Machine-learning estimates, not calculations

wurtzite AlN, first-neighbour pair formed by B on the Al sublattice and a single O interstitial by ML-HSE06 (remark: shallow levels aren't counted) → +2/+1 thermodynamic level (from VBM) 0.3 eV
cuprite Cu2O, Br(i) in the +1 charge state by ML-predicted r2SCAN → migration enthalpy 0.41 eV
bulk 2H-MoS2, nearest-neighbour pair of Ta occupying one Mo site and Si on the Mo sublattice by ML-predicted HSE06 (remark: shallow levels aren't counted) → location of ε(-2/-3) above the valence band edge 1.26 eV
bixbyite Y2O3, complex of magnesium substituting for yttrium and zinc replacing an yttrium atom by ML-predicted HSE06 → binding energy (attraction positive) for Mg_Y(-1) + Zn_Y(-3) → Mg_Y–Zn_Y(-4) -0.49 eV
monoclinic HfO2 (P21/c), Nb_Hf substitution next to substitutional Nb on the Hf sublattice by estimated HSE06 → binding energy of the complex formed via Nb_Hf(-1) + Nb_Hf(-1) → Nb_Hf–Nb_Hf(-2) -0.09 eV
bixbyite Sc2O3, complex of interstitial H and a N interstitial by estimated HSE06 (remark: shallow levels aren't counted) → +4/+3 level, VBM-referenced 0.37 eV
2H-WS2 (P63/mmc), Na_W-H_i pair by ML-estimated HSE06 (remark: shallow levels aren't counted) → location of ε(0/-1) above the valence band edge 0.3 eV
tetragonal SrTiO3, La occupying one Sr site adjacent to the Te-on-O substitution by surrogate HSE06 → complex binding energy for total charge +8 -0.22 eV
α-Al2O3, Re_Al-Zr_Al complex by ML-estimated HSE06 (remark: shallow levels aren't counted) → transition level for +4/+3 relative to the VBM 0.71 eV
beta-Si3N4 (P63/m), extra, interstitial C atom beside Ga in place of one Si atom by ML-estimated HSE06 → binding energy (positive if they attract) (Fermi level at the valence band's top) 1.19 eV
zinc-blende BAs, Be_B-Na_B complex by ML-predicted HSE06 → binding energy (positive if they attract) (Be_B(-1) + Na_B(-1) → Be_B–Na_B(-2)) -0.16 eV
h-BN, Si on B's site next to Y on B's site by surrogate HSE06 → binding energy, neutral complex from neutral partners 0.7 eV